All results below come from a machine-learned surrogate that estimates what the named method would give; none is a calculation or measurement. Some random noise has been added.

In the case of a layer of Co(0001) on a substrate of rock salt-type TiN(110) with P at 0.25 monolayer coverage sandwiched between them (remark: this method has passed no lab check, and failed one on pairs that react), the work of separation (relaxed, with the impurity staying on whichever surface gives the lower energy) from surrogate r2SCAN+rVV10 is 2.6 J/m².
The surrogate r2SCAN+rVV10 data give the relaxed separation energy per unit area for the interface between Pd(001) and rock salt-type NbN(001) containing C at 4.1 atoms per nm² (remark: this method has passed no lab check, and failed one on pairs that react) as about 2.1 J/m².
According to surrogate r2SCAN, the relaxed separation work (lower of the values for leaving the impurity on the film or on the substrate) for the V(110)/LiTaO3(10-10) (lithium niobate structure) boundary decorated with P impurities at 1.1e15 cm⁻² (remark: not checked against measurements) equals 0.02 J/m2.
At the surrogate r2SCAN+rVV10 level, the relaxed adhesion energy (work per area to split the interface, minimized over which surface keeps the impurity) for the interface between Ti(0001) and Bi2O3(-101) (bismite structure) containing B at 1.07 monolayer coverage (remark: this method failed a lab check: a work of adhesion's change between two substrates) is 2.8 J/m2.
Estimated relaxed separation work for Fe(110) on Co-ended FeSi-type CoSi(111) with a sheet density of 4.5e14 C atoms per cm² where the two meet (remark: not checked against measurements) (surrogate r2SCAN): 3.79 J/m².
When CuZn(110) bonded to rock salt-type MgO(110) with 8.0 atoms/nm² of F in between (remark: this method failed a lab check: a work of adhesion's change between two substrates) is treated with surrogate r2SCAN+rVV10, the relaxed film-substrate work of separation is 2.9 J/m².
Surrogate r2SCAN+rVV10 puts the relaxed work of separation (impurity left on the energetically preferred surface) for the interface between Sn(100) and GaN(10-10) (wurtzite structure) containing 1 ML of O (remark: this method failed its lab check) at about 1.7 J/m2.
For reference, the surrogate r2SCAN relaxed work of separation (impurity left on the energetically preferred surface) for an interface holding 8.1e14 Zr atoms per square centimetre between Bi(0001) and Sc-ended ScB2(0001) (aluminium diboride structure) (remark: not checked against measurements) is about 1.74 J/m2.
Note that the surrogate r2SCAN+rVV10 relaxed interfacial work of separation for a layer of Pb(001) on a substrate of MnP-type NiSi(011) with 0.38 ML of N sandwiched between them (remark: this method has passed no lab check, and failed one on pairs that react) is 1.55 J/m2.
[surrogate r2SCAN+rVV10] The relaxed work of separation (cost per unit area of detaching the film, with the impurity on the more favourable face) for the Pt(111)/Nb2O5(111) (B-type pentoxide structure) stack with 4.0e14 C atoms per square centimetre between the layers (remark: this method failed a lab check: a work of adhesion's change between two substrates) is about 1.08 J/m².
For the work of separation after relaxation for a film of Hf(0001) on HfO2(111) (baddeleyite structure) with an amount of H equivalent to 0.89 ML at the interface (remark: not checked against measurements), the surrogate r2SCAN value is 1.2 J/m2.
With the surrogate r2SCAN functional, the interfacial work of separation (both surfaces relaxed, impurity retained by the one that binds it more strongly) for the Tl(0001)/C40-type TaSi2(10-11) junction incorporating 13.5 atoms of Cr per square nanometre (remark: not checked against measurements) works out to about 1.7 J/m².
The surrogate r2SCAN prediction for the interfacial work of separation of the interface between Pt(001) and rutile-type RuO2(110) containing H at a coverage of 1/2 ML (remark: not checked against measurements) is 0.89 J/m².
Here the relaxed work of separation for an interface holding a sheet density of 1.0e15 Cl atoms per cm² between Pd(111) and BeO(10-10) (wurtzite structure) (remark: this method failed a lab check: a work of adhesion's change between two substrates) is given by surrogate r2SCAN+rVV10 as 0.53 J/m².
Next is an interface holding 5.2 C atoms per square nanometre between Sr(111) and Al-ended V2AlC(0001) (211 MAX structure) (remark: this method has passed no lab check, and failed one on pairs that react), where surrogate r2SCAN+rVV10 puts the work of separation at 1.5 J/m².
The surrogate r2SCAN+rVV10 interfacial work of separation for Au(111)/Ti-ended Ti2SC(0001) (211 MAX structure) with a sheet density of 9.7e14 F atoms per cm² between film and substrate (remark: this method has passed no lab check, and failed one on pairs that react) is 0.5 J/m².
